Surrogate-model predictions

| Crystal | Functional | Remark | Work of separation [J/m^2] |
|---|---|---|---|
| P-3m1 SiTe2(0001) on Fm-3m CaF2(111) | ML-estimated r²SCAN+rVV10 | this method failed a lab check: work of separation | 0.25 |
| trigonal GeO$_2$ (10$\bar{1}$1)/rock-salt CdO (100) interface | ML-estimated r²SCAN+rVV10 | - | 2.02 |
| tetragonal FePt (100)/orthorhombic Ru$_2$Si (100) interface | ML-estimated r²SCAN+rVV10 | - | 5.2 |
| antiperovskite Ti$_3$AlN (111)/fcc Pt (111) interface | ML-estimated r²SCAN+rVV10 | - | 5.87 |
| cubic Yb (110)/cubic LaRu$_2$ (100) interface | ML-estimated r²SCAN+rVV10 | - | 2.41 |
| C2/c BiVO4(110) on P-3m1 CaZn2As2(10-11) | ML-estimated r²SCAN+rVV10 | - | 0.71 |
| tetragonal TaP (001)/hexagonal Be (0001) interface | ML-estimated r²SCAN+rVV10 | - | 4.56 |
| cubic Ir (111)/pyrochlore Bi$_2$Ir$_2$O$_7$ (100) interface | ML-estimated r²SCAN+rVV10 | - | 1.81 |
| tetragonal Ta$_2$Ni (211)/MAX-phase Ti$_2$GaN (0001) interface | ML-estimated r²SCAN+rVV10 | - | 5 |
| fcc Pd (111)/orthorhombic PdF$_4$ (010) interface | ML-estimated r²SCAN+rVV10 | this method failed a lab check: work of separation | 2.12 |
| CsCl-type YbIn (100)/trigonal Ho$_2$O$_2$Se (01$\bar{1}$1) interface | ML-estimated r²SCAN+rVV10 | this method failed a lab check: work of separation | 1.67 |
| monoclinic Pd$_5$B$_2$ (100)/tetragonal FePt (001) interface | ML-estimated r²SCAN+rVV10 | - | 4.46 |
| cubic CdS (110)/pyrite-type PtAs$_2$ (110) interface | ML-estimated r²SCAN+rVV10 | - | 1.13 |
| Cmcm HfGe2(021) on Fdd2 Ag2O3(110) | ML-estimated r²SCAN+rVV10 | this method failed a lab check: work of separation | 5.58 |
| Pca21 Bi2MoO6(100) on R-3m NaN3(01-12) | ML-estimated r²SCAN+rVV10 | - | 0.49 |
| cubic HfRu (111)/bcc Nb (100) interface | ML-estimated r²SCAN+rVV10 | - | 4.72 |
| hexagonal Ta$_4$AlC$_3$ (0001)/hexagonal CdSe (0001)A interface | ML-estimated r²SCAN+rVV10 | this method failed a lab check: work of separation | 2.71 |
| P-6m2 WN(10-10) on Fm-3m Pd(100) | ML-estimated r²SCAN+rVV10 | - | 2.2 |
| orthorhombic IrSi (010)/hexagonal Tm (0001) interface | ML-estimated r²SCAN+rVV10 | - | 4.15 |
| interface between Al (001) and lithiophosphate-type Li$_3$PO$_4$ (110) | ML-estimated r²SCAN+rVV10 | this method failed a lab check: a work of adhesion's change between two substrates | 0.36 |
| rhombohedral Ni$_3$C (10$\bar{1}$4)/hexagonal Zn (10$\bar{1}$0) interface | ML-estimated r²SCAN+rVV10 | - | 3.59 |
| monoclinic TaTe$_2$ (20$\bar{1}$)/monoclinic Pt$_3$Si (11$\bar{1}$) interface | ML-estimated r²SCAN+rVV10 | - | 1.18 |
| film of R3m MoS2(0001) on R-3m LiCoO2(0001) | ML-estimated r²SCAN+rVV10 | - | 0.51 |
| tetragonal Co$_2$B (110)/Td-WTe$_2$ (001) interface | ML-estimated r²SCAN+rVV10 | - | 1.79 |
| bcc Mo (100)/cubic TiRu (111) interface | ML-estimated r²SCAN+rVV10 | - | 4.88 |
| Fm-3m ErSb(100) on P4/mmm CuAu(110) | ML-estimated r²SCAN+rVV10 | - | 1.8 |
| I4/mmm In(101) on I4/mmm Sr2TiO4(110) | ML-estimated r²SCAN+rVV10 | this method failed a lab check: work of separation | 0.64 |
| monoclinic Al$_2$O$_3$ (100)/orthorhombic LaYO$_3$ (100) interface | ML-estimated r²SCAN+rVV10 | - | 1.27 |
| CaCu5-type ThIr$_5$ (10$\bar{1}$0)/L21 Co$_2$FeAl (111) interface | ML-estimated r²SCAN+rVV10 | - | 4.67 |
| bcc Nb (100)/cubic LuS (100) interface | ML-estimated r²SCAN+rVV10 | - | 2.19 |
| fcc Cu (111)/β′-NbRu (101) interface | ML-estimated r²SCAN+rVV10 | - | 3.83 |
| interface between La (001) and rock salt-type TiC (001) | ML-estimated r²SCAN+rVV10 | this method has passed no lab check, and failed one on pairs that react | 2.17 |